Estimates, from a fitted model

# ML-estimated average atomic volume [Å³]; ML-estimated volume modulus [GPa]; ML-estimated melting point [kelvin]; ML-estimated total thermal conductivity [W/(cm K)]; ML-estimated elastic modulus [GPa]
K2ZnAu4S4 | 24.4 24.4 990 0.0078 26.4
LaSnNbBi2S9 | 23.6 46.0 1200 0.0063 61
BiH10C6Br | 11.73 11.1 440 0.0174 14.7
BaNa3As2H6NO13 | 12.04 36.7 740 0.0104 43.5
AlSb2H15C5Cl4 | 14.12 9.0 360 0.0137 11.3
Ag2CuH12S2O14 | 9.54 34.7 560 0.0127 32.9
Cs3Mo2O7Cl | 22.6 21.0 1000 0.0108 25.6
VCu3 | 12.33 141 1300 0.317 153